* ScNi₂Ga contact to InAs(110): ML-r2SCAN interface energy 0.04 J/m²
* CuAl(001) on top of SrZnF₄(001): ML-r2SCAN+rVV10 with HSE06 band edges (remark: this method failed a lab check) electron barrier 1.23 eV
* bcc chromium metal, dilute limit of Ga doping: ML-r2SCAN heat of solution from its element -0.15 eV
* amorphous SiO₂/HfO₂ stack with an oxide layer whose cations are 75% samarium and 25% lutetium: ML-r2SCAN (remark: a learned potential made the glass; this method failed a lab check; the HfO2 is largely crystalline) threshold shift -0.431 V
* Ca3La4Cu2Pd (Amm2): ML-r2SCAN plasma frequency 2.15 eV
* Cd₃Ge₄O₁₀H₂ (P1̄, triclinic): ML-HSE06 estimated band gap 3.60 eV
* monolayer WSi2N4 on Ag(100): ML-r2SCAN+rVV10 unrelaxed work of separation 0.43 J/m²
* amorphous Si₂₁.₆Mg₁₉.₂O₅₂.₇N₆.₅: an ML model of a learned potential density 2.67 g/cm³